Estimates, from a fitted model

For each compound: ML-estimated refraction index; ML-estimated bulk modulus K [GPa]; ML-estimated melting point [kelvin]
HReO4 | 1.83 18.9 507
GdLi4Cl3O11 | 1.59 42.5 749
Cu3S4I | 2.76 58 914
Te2PH3O8 | 1.86 36.3 726
Ba2Nb6S2O21 | 2.11 87 1422
Co0.8Ni0.2H4Cl2O2 | 1.67 26.0 560
BeAlGeHO5 | 1.71 137 1520
Er2Mn2S7 (erbium manganese sulfide) (Fd-3m) | 2.91 67 1447
KRb3Bi3HF14 | 1.58 30.0 797
Ba4MgGe2N6 | 2.43 80 1472
Ti0.25Zr0.25Hf0.25Sn0.2425Mn0.0075O2 (Pbcn) | 2.22 177 1965
Br2IK | 1.80 10.0 495
Rb2FeClO2 | 1.74 29.6 1019
Ca2SrP2(H2O5)2 | 1.63 69 1200
Sr2GaBrN2 | 2.13 63 1508
Ca3As2Hg6F28 | 1.51 56 733
K2MgICl5 | 1.66 16.2 669
Ca3CoRhS6 | 2.52 66 1451
Pb0.552Cd0.273Sr0.1662Eu0.0087F2 | 1.67 66 1055
KGaSiO4 (P63) | 1.58 57 1496
Ca2Cs2W3O12 (calcium cesium tungsten oxide) | 1.75 34.9 1326
LiH2SeVO3 | 2.01 25.3 674
SiGa2O5 | 1.76 147 1792
K4Ag2WO6 (potassium silver tungsten oxide) | 1.78 36.3 934